Estimates for ideal, clean interfaces

P63/mmc Zr(0001) on Fm-3m Li2Te(111)
functional: ML-estimated r²SCAN+rVV10
remark: this method failed a lab check: work of separation
work of separation: 0.92 J m-2

film of orthorhombic dimolybdenum carbide (111) on hexagonal gallium nitride (101̄0)
functional: ML-estimated r²SCAN+rVV10
remark: this method failed a lab check: work of separation
work of separation: 2.7 J m-2

film of cubic ScPtSb(110) on orthorhombic La₂TiO₅(001)
functional: ML-estimated r²SCAN+rVV10
work of separation: 1.48 J m-2

film of tetragonal zinc fluoride (110) on cubic cadmium sulfide (110)
functional: ML-estimated r²SCAN+rVV10
work of separation: 0.41 J m-2

film of orthorhombic silver thiophosphate (100) on orthorhombic Ba₂ZnAs₂(010)
functional: ML-estimated r²SCAN+rVV10
work of separation: 1.04 J m-2

P213 RuSi(100) on R-3m LaCuO2(11-20)
functional: ML-estimated r²SCAN+rVV10
work of separation: 1.3 J m-2

Fm-3m PtSn2(111) on Fm-3m NaCl(110)
functional: ML-estimated r²SCAN+rVV10
remark: this method failed a lab check: work of separation
work of separation: 0.34 J m-2

film of FeB-type zirconium monogermanide (010) on tetragonal barium molybdate (101)
functional: ML-estimated r²SCAN+rVV10
remark: this method failed a lab check: work of separation
work of separation: 1.08 J m-2

lead(111)/alumina(0001) (corundum structure) stack
functional: ML-estimated r²SCAN+rVV10
remark: this method failed a lab check: a work of adhesion's change between two substrates
work of separation: 0.57 J m-2

film of cubic PtSn₂(110) on 3C-Ag(111)
functional: ML-estimated r²SCAN+rVV10
work of separation: 1.57 J m-2

P4/mmm FePd(101) on Fd-3m LaRu2(100)
functional: ML-estimated r²SCAN+rVV10
work of separation: 3.12 J m-2

film of orthorhombic Ag₃Sn(100) on cubic indium phosphide (110)
functional: ML-estimated r²SCAN+rVV10
remark: this method failed a lab check: work of separation
work of separation: 1.02 J m-2

film of hexagonal cobalt(0001) on tetragonal barium tungstate (101)
functional: ML-estimated r²SCAN+rVV10
remark: this method failed a lab check: work of separation
work of separation: 0.5 J m-2

potassium(110)/molybdenum dioxide (010) (tugarinovite type) stack
functional: ML-estimated r²SCAN+rVV10
remark: this method has passed no lab check, and failed one on pairs that react
work of separation: 1.4 J m-2

film of hexagonal cobalt(101̄1) on orthorhombic Si₂CN₄(100)
functional: ML-estimated r²SCAN+rVV10
remark: this method failed a lab check: work of separation
work of separation: 2.02 J m-2

film of cubic ZrRu(100) on tetragonal NbPd₃(001)
functional: ML-estimated r²SCAN+rVV10
work of separation: 4.87 J m-2

P-31m Ta2N(10-10) on Pm-3m MgPd(110)
functional: ML-estimated r²SCAN+rVV10
work of separation: 2.8 J m-2

film of Cu3Au-type HfIr₃(100) on silicon carbide (100) (F4̄3m)
functional: ML-estimated r²SCAN+rVV10
remark: this method failed a lab check: work of separation
work of separation: 6.51 J m-2

film of cubic thorium dioxide (110) on orthorhombic calcium orthostannate (101)
functional: ML-estimated r²SCAN+rVV10
work of separation: 1.41 J m-2

film of face-centered cubic rhodium(111) on body-centered cubic tungsten(111)
functional: ML-estimated r²SCAN+rVV10
work of separation: 5.51 J m-2

film of hexagonal manganese bismuth (101̄0) on hexagonal ruthenium(0001)
functional: ML-estimated r²SCAN+rVV10
work of separation: 2.62 J m-2

film of delafossite PtCoO₂(011̄2) on orthorhombic iron diselenide (010)
functional: ML-estimated r²SCAN+rVV10
remark: this method failed a lab check: work of separation
work of separation: 0.94 J m-2

film of A15 trichromium silicide (110) on silicon carbide (110) (F4̄3m)
functional: ML-estimated r²SCAN+rVV10
remark: this method failed a lab check: work of separation
work of separation: 4.61 J m-2

tantalum(110)/yttrium fluoride (010) (β-YF3 type) stack
functional: ML-estimated r²SCAN+rVV10
remark: this method failed a lab check: a work of adhesion's change between two substrates
work of separation: 0.74 J m-2